Estimated by a model fitted to DFT

ML-predicted r2SCAN+rVV10 run on P63/mmc Ti3Al(0001) on Pm-3m YZn(111) finished: work per unit area to separate the interface into two free surfaces = 2.94 J m-2
ML-predicted r2SCAN+rVV10 run on V3B2(100)/GaP(110) (remark: this method failed a lab check: work of separation) finished: work per unit area to separate the interface into two free surfaces = 3.06 J m-2